Estimated by a model fitted to DFT

Compound  Symmetry  System  Method  Remark  Result
bulk 2H-WSe2  -  Ta in place of one W atom paired with a Fe_i interstitial  ML-predicted HSE06  shallow levels aren't counted  transition level above valence band (+1/0) 0.95 eV
beta-Ga2O3  C2/m  substitutional B on the Ga sublattice paired with substitutional Sn on the Ga sublattice  surrogate HSE06  -  defect-pair binding energy for B_Ga(+1) + Sn_Ga(+1) → B_Ga–Sn_Ga(+2) -0.2 eV
C-type Sc2O3  -  Ca on Sc's site next to a vacancy of O  ML-HSE06  -  binding energy (positive if they attract) (Fermi level at mid-gap) 0.82 eV
rhombohedral perovskite LaAlO3  -  Si_La-Ta_La pair  ML-predicted HSE06  shallow levels aren't counted  transition level above valence band (-1/-2) 5.14 eV
monoclinic HfO2  -  carbon replacing a hafnium atom next to lithium substituting for hafnium  ML-predicted HSE06  -  binding energy at E_F = the conduction band's bottom -1.56 eV
rock-salt MgO  -  F on the O sublattice and the Na_i defect on neighbouring sites  ML-estimated HSE06  shallow levels aren't counted  E_C − ε(+2/0) 0.41 eV
Hf0.5Zr0.5O2 in hafnia's polar orthorhombic form, with Hf and Zr in alternate (001) planes  -  Be interstitial directly beside one Ta atom in place of a host Hf atom  ML-estimated HSE06  shallow levels aren't counted  transition level above valence band (+1/0) 4.48 eV
4H-SiC  P63mc  substitutional Al on the Si sublattice next to interstitial N  surrogate HSE06  -  binding energy of the complex formed via Al_Si(0) + N_i(+2) → Al_Si–N_i(+2) 1.42 eV
Si2N2O  Cmc21  complex of a Hf_Si substitution and Ti in place of one Si atom  ML-estimated HSE06  -  charge-neutral pair binding energy 0.22 eV
zinc-blende GaP  -  P at an interstitial site and Se occupying one P site on neighbouring sites  ML-estimated HSE06  -  binding energy of the pair in charge state 0 0.69 eV
bixbyite In2O3  Ia-3  Mo occupying one In site as a nearest neighbour of the Fe_In substitutional defect  estimated HSE06  -  binding energy (positive if they attract) (Fe_In(0) + Mo_In(+1) → Fe_In–Mo_In(+1)) 0.68 eV
bulk 2H-WS2  -  Ca_W-Zr_W complex  ML-predicted HSE06  shallow levels aren't counted  thermodynamic 0/-1 level above the valence band 0.21 eV
ZrO2  P21/c  Co migration by the interstitial mechanism, monoclinic, charge +1  surrogate HSE06  -  rate-limiting migration barrier 2.9 eV
zinc-blende ZnS  -  Ca_Zn-Mn_i complex  ML-predicted HSE06  -  fixed-charge binding energy for Ca_Zn(0) + Mn_i(+1) → Ca_Zn–Mn_i(+1) 0.22 eV
molybdenite (MoS2)  P63/mmc  Sr_Mo substitutional defect directly beside a vacancy left by a missing Mo atom  estimated HSE06  -  binding energy (positive if they attract) (Sr_Mo(-1) + v_Mo(-1) → Sr_Mo–v_Mo(-2)) 2.01 eV
wurtzite AlN  -  Mn_Al-Si_N complex  ML-predicted HSE06  shallow levels aren't counted  +3/+2 thermodynamic level (from VBM) 1.22 eV